Surrogate-model predictions

LaTe(100)/Ba2ZnN2(101) interface
functional: ML-estimated r2SCAN+rVV10
remark: this method failed a lab check: work of separation
work of separation (WoS): 0.4 J/m^2

Th(100)/CuInSe2(110) interface
functional: ML-estimated r2SCAN+rVV10
remark: this method failed a lab check: work of separation
work of separation (WoS): 2.2 J/m^2

Li3Sb(100)/Y2Ge2O7(001) interface
functional: ML-estimated r2SCAN+rVV10
work of separation (WoS): 1.5 J/m^2

Ti(0001)/Rb2S(111) interface
functional: ML-estimated r2SCAN+rVV10
remark: this method failed a lab check: work of separation
work of separation (WoS): 0.7 J/m^2

P4/mcc NbTe4(111) on F-43m AgI(111)A
functional: ML-estimated r2SCAN+rVV10
remark: this method failed a lab check: work of separation
work of separation (WoS): 0.7 J/m^2

MoSi2(101)/FeAl3Si2(110) interface
functional: ML-estimated r2SCAN+rVV10
work of separation (WoS): 3 J/m^2

SrO2(001)/monoclinic Al2O3(100) interface
functional: ML-estimated r2SCAN+rVV10
work of separation (WoS): 0.5 J/m^2

Ca(110)/AlP(100) interface
functional: ML-estimated r2SCAN+rVV10
remark: this method failed a lab check: work of separation
work of separation (WoS): 2.3 J/m^2

Cu3Al(001)/ScAl3(100) interface
functional: ML-estimated r2SCAN+rVV10
work of separation (WoS): 2.8 J/m^2

TiGa3(001)/Ti5Si3(10-10) interface
functional: ML-estimated r2SCAN+rVV10
work of separation (WoS): 3.6 J/m^2

In(001)/RbHoSe2(10-11) interface
functional: ML-estimated r2SCAN+rVV10
remark: this method failed a lab check: work of separation
work of separation (WoS): 0.5 J/m^2

K(110) on TiO2(100) (rutile structure)
functional: ML-estimated r2SCAN+rVV10
remark: this method failed a lab check: a work of adhesion's change between two substrates
interfacial cleavage energy: 1.1 J/m^2

NiB(110)/SrTiO3(100) interface
functional: ML-estimated r2SCAN+rVV10
remark: this method failed a lab check: work of separation
work of separation (WoS): 1.7 J/m^2

BeF2(10-11)/Li2AgSb(110) interface
functional: ML-estimated r2SCAN+rVV10
work of separation (WoS): 1.1 J/m^2

Pa(110)/Ti2N(210) interface
functional: ML-estimated r2SCAN+rVV10
work of separation (WoS): 3.7 J/m^2

Au(111)/BaAg2(121) interface
functional: ML-estimated r2SCAN+rVV10
work of separation (WoS): 1.9 J/m^2

Ir2P(110)/CdO(100) interface
functional: ML-estimated r2SCAN+rVV10
remark: this method failed a lab check: work of separation
work of separation (WoS): 1.3 J/m^2

YB6(111)/La4Ti3O12(0001) interface
functional: ML-estimated r2SCAN+rVV10
remark: this method failed a lab check: work of separation
work of separation (WoS): 1.4 J/m^2

I4/m Nb4N5(001) on Pm-3m Sc3InN(100)
functional: ML-estimated r2SCAN+rVV10
work of separation (WoS): 3.5 J/m^2

Mg(10-10)/4H SiC(10-10) interface
functional: ML-estimated r2SCAN+rVV10
remark: this method failed a lab check: work of separation
work of separation (WoS): 2.5 J/m^2

Pnma PtSi(101) on Immm Ti3B4(001)
functional: ML-estimated r2SCAN+rVV10
work of separation (WoS): 3.6 J/m^2

TmOI(001)/YOF(0001) interface
functional: ML-estimated r2SCAN+rVV10
work of separation (WoS): 0.2 J/m^2

NbAs(001)/MoP(10-10) interface
functional: ML-estimated r2SCAN+rVV10
work of separation (WoS): 3.7 J/m^2

Fm-3m Co2MnSi(111) on Pnma Ru2Si(001)
functional: ML-estimated r2SCAN+rVV10
work of separation (WoS): 4.4 J/m^2

cubic C(100)/CsPbCl3(100) interface
functional: ML-estimated r2SCAN+rVV10
work of separation (WoS): 0.9 J/m^2

TiAl3(101)/Fe2O3(01-12) interface
functional: ML-estimated r2SCAN+rVV10
remark: this method failed a lab check: work of separation
work of separation (WoS): 3 J/m^2

Ba2MgWO6(100)/Cu2ZnGeTe4(100) interface
functional: ML-estimated r2SCAN+rVV10
work of separation (WoS): 0.5 J/m^2

Cu(100)/cubic HfO2(110) interface
functional: ML-estimated r2SCAN+rVV10
remark: this method failed a lab check: work of separation
work of separation (WoS): 1.3 J/m^2

Co2MnGa(110)/cubic PbTiO3(100) interface
functional: ML-estimated r2SCAN+rVV10
remark: this method failed a lab check: work of separation
work of separation (WoS): 2 J/m^2

hexagonal BN(0001)/BaZrO3(100) interface
functional: ML-estimated r2SCAN+rVV10
work of separation (WoS): 0.5 J/m^2

NdAlO3(11-20)/AlN(11-20) interface
functional: ML-estimated r2SCAN+rVV10
work of separation (WoS): 2.1 J/m^2

NaI(110)/YBO3(100) interface
functional: ML-estimated r2SCAN+rVV10
work of separation (WoS): 1.1 J/m^2